Estimated by a model fitted to DFT

- AlN in P63mc, -4 state of vacancy-mediated Sr_Al (V_Al partner), wurtzite: ML-predicted r2SCAN activation energy for migration 2.87 eV
- zinc-blende ZnS in F-43m, Re_Zn-Cu_i pair: ML-estimated HSE06 binding energy for all-neutral constituents 1.18 eV
- 4H-SiC, Ba on Si's site next to Si on C's site: surrogate HSE06 (remark: shallow levels aren't counted) ε(+2/0) referenced to the valence band edge 1.11 eV
- HfO2 in Pca21, silver migration by the interstitial mechanism, polar orthorhombic, charge -1: surrogate r2SCAN kinetic barrier to long-range diffusion 1.12 eV
- HfSiO4 in I41/amd, Si vacancy beside Ta on the Hf site: ML-HSE06 complex binding energy, Ta_Hf(-1) + v_Si(-4) → Ta_Hf–v_Si(-5) -0.76 eV
- β-Si3N4, complex of one Be atom in an interstitial position and a single O interstitial at nearest-neighbour separation: estimated HSE06 binding energy (positive if they attract) (Fermi level at the valence band's top) 0.54 eV
- ZnTe in F-43m, vacancy-assisted Be on Zn sites (with V_Zn) [-2], zinc-blende: ML-predicted HSE06 activation energy for migration 1.48 eV
- monoclinic ZrO2, nearest-neighbor pair of a H atom at an interstitial site and substitutional As on the Zr sublattice: surrogate HSE06 complex binding energy with E_F at the host's own trapped hole's level 0.26 eV